Machine-learning estimates, not calculations

At the ML-estimated r²SCAN+rVV10 level, P-3m1 Ta2C(0001) on Pnma Pt2Ge3(100) shows a work of separation (WoS) of 4 J/m2.